Surrogate-model predictions

Calculations on S occupying one O site with P occupying one O site as its nearest neighbour in wurtzite ZnO with ML-predicted HSE06 (remark: shallow levels aren't counted) yield a (0/-1) level measured from the valence band maximum of 1.74 eV.
With surrogate HSE06, we obtain for Ca on Si's site next to Hf on Si's site in alpha-quartz SiO2 (remark: shallow levels aren't counted) a ε(+2/+1) − E_V of 0.13 eV.
Calculations on the nearest-neighbour configuration of a vacant Ga site and Sr on the Ga sublattice in wurtzite GaN (P63mc) with surrogate HSE06 (remark: shallow levels aren't counted) yield a transition level for -3/-4 relative to the VBM of 2.86 eV.
Calculations on a vacancy of Hf next to a vacancy of O in hafnon, HfSiO4 with estimated HSE06 (remark: shallow levels aren't counted) yield a transition level above valence band (-2/-4) of 4.93 eV.
Calculations on a single Ba atom replacing Hf and Be at a site normally held by Hf on neighbouring sites in monoclinic HfO2 (P21/c) with surrogate HSE06 (remark: shallow levels aren't counted) yield a -3/-4 thermodynamic level (from VBM) of 2.68 eV.
Calculations on an extra Na atom between lattice sites with an extra Fe atom between lattice sites as its nearest neighbour in bixbyite In2O3 with ML-predicted HSE06 (remark: shallow levels aren't counted) yield a transition level above valence band (+4/+3) of 0.45 eV.
Calculations on a complex of substitutional N and substitutional vanadium in cubic diamond (carbon) with ML-HSE06 (remark: shallow levels aren't counted) yield a transition level above valence band (+2/+1) of 0.69 eV.
Calculations on a vanadium interstitial defect complexed with a H interstitial defect in h-boron nitride with surrogate HSE06 (remark: shallow levels aren't counted) yield a (+1/0) level relative to the valence band maximum of 3.6 eV.
Calculations on P occupying one O site in the first coordination shell of the Cl-on-O substitution in monoclinic ZrO2 with ML-HSE06 (remark: shallow levels aren't counted) yield a location of ε(+8/+6) above the valence band edge of 1.23 eV.
With surrogate HSE06, we obtain for a complex of a Sn_Al substitution and a V_As vacancy in zinc-blende AlAs (remark: shallow levels aren't counted) a +2/0 level, VBM-referenced of 0.95 eV.
Calculations on the Ba_Sn-Hf_Sn pair in rutile SnO2 with ML-HSE06 (remark: shallow levels aren't counted) yield a thermodynamic charge transition level (+1/0) from the valence band of 0.53 eV.
With ML-estimated HSE06, we obtain for Cl on O's site next to La on Be's site in wurtzite BeO (P63mc) (remark: shallow levels aren't counted) a (+2/0) level measured from the valence band maximum of 6.93 eV.
Calculations on magnesium in place of one gallium atom beside calcium at a zinc site in InGaZnO4 (P2/m) (an ordered alloy) with ML-predicted HSE06 (remark: shallow levels aren't counted) yield a thermodynamic charge transition level (0/-1) from the valence band of 0.53 eV.
Calculations on Br on Si's site next to interstitial O in 4H-SiC (P63mc) with ML-predicted HSE06 (remark: shallow levels aren't counted) yield a location of ε(+3/+1) above the valence band edge of 0.18 eV.
Calculations on Ti on the Al sublattice in the first coordination shell of Mn at a site normally held by Al in wurtzite AlN (P63mc) with surrogate HSE06 (remark: shallow levels aren't counted) yield a (0/-1) level measured from the valence band maximum of 4.03 eV.
With ML-HSE06, we obtain for the Si-on-S substitution directly beside the Si-on-W substitution in bulk 2H-WS2 (remark: shallow levels aren't counted) an energy of the -1/-2 transition above the valence band top of 0.97 eV.
With ML-predicted HSE06, we obtain for C substituting for Mg paired with B substituting for Mg at nearest-neighbour distance in rock-salt MgO (remark: shallow levels aren't counted) a +1/0 thermodynamic level (from VBM) of 4.99 eV.
With ML-HSE06, we obtain for aluminum at a scandium site next to chlorine replacing an oxygen atom in cubic Sc2O3 (Ia-3) (remark: shallow levels aren't counted) a (+3/+1) level measured from the valence band maximum of 0.33 eV.
With estimated HSE06, we obtain for the first-neighbour pair formed by one C atom in place of a host N atom and C substituting for N in β-Si3N4 (remark: shallow levels aren't counted) a transition level above valence band (-1/-2) of 3.02 eV.
With ML-HSE06, we obtain for the Na_Ga substitutional defect next to Ca on the Ga sublattice in In0.5Ga0.5As, with In and Ga in alternate (001) planes (the real alloy is mostly random) (remark: shallow levels aren't counted) a 0/-1 ionization level above the VBM of 0.16 eV.
Calculations on K substituting for Ti beside substitutional F on the O sublattice in anatase (TiO2) with surrogate HSE06 (remark: shallow levels aren't counted) yield a position of the +1/0 level above the VBM of 1.11 eV.
Calculations on the 1NN complex of one Cu atom in an interstitial position with C substituting for O in β-Ga2O3 with ML-estimated HSE06 (remark: shallow levels aren't counted) yield a transition level above valence band (+2/+1) of 2.07 eV.
Calculations on substitutional Sn on the Ge site and Cl at an interstitial site side by side in α-quartz GeO2 (P3121) with surrogate HSE06 (remark: shallow levels aren't counted) yield a location of ε(+1/0) above the valence band edge of 3.2 eV.
With ML-predicted HSE06, we obtain for Na on Mo's site next to interstitial vanadium (V, which isn't a vacancy) in 2H-MoS2 (P63/mmc) (remark: shallow levels aren't counted) a (0/-1) acceptor level above the valence band of 0.6 eV.
With estimated HSE06, we obtain for the As-on-Zr substitution next to Mn substituting for Zr in Hf0.5Zr0.5O2 in hafnia's polar orthorhombic form, with Hf and Zr in alternate (001) planes (remark: shallow levels aren't counted) a E(-1/-3) − E_VBM of 3.72 eV.
Calculations on a complex of silver on the cadmium site and a vacant cadmium site in zinc-blende CdTe (F-43m) with estimated HSE06 (remark: shallow levels aren't counted) yield a 0/-1 charge-state transition energy above the VBM of 0.31 eV.
Calculations on an extra Na atom between lattice sites with the Se_Si substitutional defect as its nearest neighbour in diamond cubic Si (Fd-3m) with ML-estimated HSE06 (remark: shallow levels aren't counted) yield a transition level above valence band (+1/0) of 1.06 eV.
With ML-predicted HSE06, we obtain for one Na atom in place of a host Y atom in the first coordination shell of Al on the Y sublattice in bixbyite Y2O3 (remark: shallow levels aren't counted) a transition level above valence band (-1/-2) of 1.5 eV.
With ML-estimated HSE06, we obtain for Ag at a Si site next to a K atom at an interstitial site in orthorhombic Si2N2O (remark: shallow levels aren't counted) a thermodynamic 0/-1 level above the valence band of 1.87 eV.
Calculations on Mg on the Ce site paired with a Cu_i interstitial in fluorite CeO2 with surrogate HSE06 (remark: shallow levels aren't counted) yield a location of ε(+2/+1) above the valence band edge of 0.66 eV.
Calculations on the first-neighbour pair formed by a single Li atom replacing Al and the C-on-O substitution in α-Al2O3 with ML-predicted HSE06 (remark: shallow levels aren't counted) yield a ε(+1/0) referenced to the valence band edge of 3.27 eV.
Calculations on F on P's site next to O on P's site in zinc-blende InP (F-43m) with ML-predicted HSE06 (remark: shallow levels aren't counted) yield a +1/0 level, VBM-referenced of 1.18 eV.